Estimates from a network trained on simulations for materials that may not exist (not simulated directly)

Cd5Te4Se (R3m) by ML-r2SCAN and r2SCAN+rVV10 => static dielectric constant 10
fluorite-type mercury difluoride by ML-r2SCAN => static dielectric constant 11
La2Sb2S6 (P21/c) by ML-r2SCAN and r2SCAN+rVV10 => static dielectric constant 17
CCe3O8 (P63/mmc) by ML-r2SCAN => static dielectric constant 25
CsLiCeSe3 (Cmcm) by ML-r2SCAN+rVV10 and HSE06 => static dielectric constant 12
Ra2MgIrO6 (C2) by ML-r2SCAN and HSE06 => static dielectric constant 18
ZnPb2F6 (P42/ncm) by ML-r2SCAN and HSE06 => static dielectric constant 25
Mg3UN4 (Cmmm) by ML-r2SCAN => static dielectric constant 25
silver orthomolybdate (Amm2) by ML-PBEsol+U => static dielectric constant 11
FeZnAsO4·H2O (Pna21) by ML-r2SCANh => static dielectric constant 8
Na3AuO3 (I-43m) by ML-r2SCAN => static dielectric constant 7
Ba3As2Cl2F10 (P-1) by ML-r2SCAN and r2SCAN+rVV10 => static dielectric constant 9
Dy(OH)2Cl (P21/m) by ML-r2SCANh => static dielectric constant 9
VBaPoO6 (P312) by ML-r2SCAN and HSE06 => static dielectric constant 20
Bi2SF4 (P42/mnm) by ML-r2SCAN => static dielectric constant 67
BaCuSbSe3 (C2) by ML-r2SCAN and r2SCAN+rVV10 => static dielectric constant 23
Sc8Li7KO16 (P-4) by ML-r2SCAN => static dielectric constant 19
SnCdZnTe3 (Cc) by ML-r2SCANh => static dielectric constant 18
CrAl7Bi4O18 (P2) by ML-r2SCANh => static dielectric constant 16
K2NaTiF6 (Immm) by ML-r2SCAN+U and HSE06 => static dielectric constant 7
SnBe2SiAs4 (I-4) by ML-r2SCAN => static dielectric constant 12
VMnAgCl6 (P-31c) by ML-r2SCAN+U+rVV10 and HSE06 => static dielectric constant 8
MoNa2F6 (P-31m) by ML-r2SCAN+U and HSE06 => static dielectric constant 5.5
ZnTbAsO (R-3m) by ML-r2SCAN => static dielectric constant 19
PtCu4H2Si4B2O18 (P-1) by ML-r2SCAN+U and HSE06 => static dielectric constant 6.0
Sr2Ge2As3P (C2) by ML-r2SCANh => static dielectric constant 18
In2BiTe4 (I4/m) by ML-r2SCAN and r2SCAN+rVV10 => static dielectric constant 19
perovskite GaHoO3 by ML-r2SCAN => static dielectric constant 19
HgSrSiS4 (Pnn2) by ML-r2SCAN => static dielectric constant 14
Hf3Ga2Pb7O23 (Cmmm) by ML-r2SCAN => static dielectric constant 22
ZrCa2F8 (I-42m) by ML-r2SCAN and HSE06 => static dielectric constant 9
YSCl (Pmmn) by ML-r2SCAN and r2SCAN+rVV10 => static dielectric constant 9